{"compound": "cubic VRe2Al", "space_group": "Fm-3m", "method": "ML-r2SCAN meta-GGA", "energy of cohesion [eV per atom]": 6.22}
{"compound": "monoclinic C8H5IO3", "space_group": "P21/c", "method": "ML-r2SCAN+rVV10", "energy of cohesion [eV per atom]": 5.15}
{"compound": "tetragonal Ir2FeO6", "space_group": "P42/mnm", "method": "ML-r2SCAN meta-GGA", "energy of cohesion [eV per atom]": 5.13}
{"compound": "monoclinic Rb2KUCl6", "space_group": "C2/m", "method": "ML-r2SCAN+rVV10", "energy of cohesion [eV per atom]": 3.84}
{"compound": "triclinic MgHf2O5", "space_group": "P-1", "method": "ML-r2SCAN meta-GGA", "energy of cohesion [eV per atom]": 7.13}
{"compound": "Fe3Zn4Cu2", "space_group": "C2/m", "method": "ML-r2SCAN meta-GGA", "energy of cohesion [eV per atom]": 3.07}
{"compound": "Mg6TiGa2Cu2Pt", "space_group": "C222", "method": "ML-r2SCAN meta-GGA", "energy of cohesion [eV per atom]": 3.12}
{"compound": "triclinic MgCd5As2Cl6", "space_group": "P-1", "method": "ML-r2SCAN+rVV10", "energy of cohesion [eV per atom]": 2.69}